At the ML-r²SCAN+rVV10 level, non-crystalline Se₅₆Nb₂₈As₁₆ (remark: a learned potential made the glass) shows a formation energy of -0.57 eV per atom. At the ML-DFT (r2SCAN) level, MgZnSiO₄(011̄2) in No. 146 shows a surface energy γ of 1.18 J/m^2. According to an ML model of the study of adsorption in HSE06+D4 (starting from r²SCAN's structures), the (110) surface of Li2ZnGeTe4 in I-4 has a HSE06+D4 adsorption energy of fluorine of -0.24 eV. At the ML-DFT (r2SCAN) level, non-crystalline B₆₄P₂₃Hf₁₃ (remark: a learned potential made the glass) shows a volumetric mass density of 6.37 g cm⁻³.